Neural-network predictions for known or invented materials (not simulated directly):

According to ML-r2SCAN+rVV10 with HSE06 band edges, MnAs(10-10) (P63/mmc) on top of AlP(110) (F-43m) (remark: this method failed a lab check) has a hole barrier of 1.57 eV.